Neither calculated nor measured, every value below is a machine-learned model's estimate of what the named method would find. Some random noise has been added.

Going by estimated r2SCAN, the segregation energy (minimum dopant energy over interface sites minus its energy within the semiconductor) for interstitial Au at the interface of NiSi on SiGe(110) (remark: an idealized interface) should be about -2.6 eV.
The estimated HSE06 functional places the pairwise binding energy for one Pd atom in place of a host Ge atom and F substituting for Si in adjacent positions in the SiGe (F-43m) lattice (remark: all defects neutral) at 1.8 eV.
The table lists the estimated r2SCAN interfacial work of separation for a film of Ga(010) on WSi-ended W5Si3(110) (W5Si3 structure) with 9.0 atoms of B per square nanometre at the interface (remark: not checked against measurements) as about 1.5 J/m2.
The segregation energy that estimated r2SCAN assigns to TaNi2 on SiGe(001) with Nb at an interstitial site at the interface (remark: an idealized interface) is about -2.4 eV.
With exchange and correlation described by estimated r2SCAN, the work of adhesion (energy per area to part the interface into relaxed surfaces, leaving the impurity where the energy is lower) for the Cu(111)/ZnTiO3(0001) (ilmenite structure) stack with H at 0.38 monolayer coverage between the layers (remark: not checked against measurements) is 0.6 J/m2.
